Neural-network predictions for materials that may not exist (not simulated directly)

## tetragonal Ta2Ni2InSb (I-42d)
ML-r2SCAN + spin-orbit coupling results
spin-splitting parameter α of the conduction band: 0.144 eV Å

## cubic V6IrAl (Pm-3)
ML-r2SCAN results
−ε_1/ε_2 at 633 nm: 0.2

## interface between Cd (0001) and Sr-terminated orthorhombic perovskite-type SrHfO3 (010)
ML-r2SCAN+rVV10 results
remark: this method failed a lab check
contact angle: 62 °

## tetragonal BaNiSeF (P4/nmm), point defect La(Ni)
ML-r2SCAN with HSE06 band edges results
remark: further charges may be stable
(0/−1) CTL below the CBM: 0.2 eV

## Y2Sc3Ni2Ge3W (P-3m1)
ML-r2SCAN results
ρλ along the worst axis: 55 ×10⁻¹⁶ Ω m²

## ZnS (110) (F-43m)/CuGaS2 (110) (I-42d) interface, coincidence cell 2
ML-r2SCAN+rVV10 with HSE06 band edges results
conduction band offset of ZnS with respect to CuGaS2: 0.3 eV

## triclinic AcLa2Se3N (P-1)
ML-r2SCAN results
F_vib including zero-point energy at 298 K: -36 meV/atom

## monoclinic La2Ti2GeO9 (C2/m)
ML-r2SCAN shifted to the HSE06 gap results
Abbe number (ν_d): 28